Calculated results with some random noise added

Within approximate DFT-HSE06, an oxygen interstitial adjacent to hafnium-site titanium in ferroelectric orthorhombic hafnium oxide (remark: Ti_Hf–O_i(-6) may not be converged) is found to have a binding energy (positive if they attract) (Fermi level at the conduction band's bottom) of 0.09 eV.

Interstitial fluorine adjacent to silicon-site boron in 4H-silicon carbide was studied in approximate DFT-HSE06 (remark: B_Si–F_i can rearrange into a lower defect), where its binding energy (positive if they attract) (B_Si(-1) + F_i(+1) → B_Si–F_i(0)) equals 1.86 eV.